{"compound": "Ca2CuAu", "space_group": "Amm2, No. 38", "system": "one gold and one calcium atom with their lattice sites swapped, charge: 0", "method": "ML-r2SCAN meta-GGA", "swap energy ΔE_swap for two nearby atoms [eV]": 2.4}
{"compound": "K2NaInAs2 (010) surface", "space_group": "Ibam, No. 72", "method": "ML-r2SCAN+rVV10", "ionization energy [eV]": 2.4}
{"compound": "Ta3Ni2Ge3Te5Pd5 (105) surface", "space_group": "I4/mmm, No. 139", "method": "ML-r2SCAN meta-GGA", "E_vac − E_F [eV]": 4.6}
{"compound": "B2SeS2", "space_group": "I41md, No. 109", "system": "300 K", "method": "ML-r2SCAN meta-GGA", "monoisotopic lattice thermal conductivity [W m⁻¹ K⁻¹]": 19}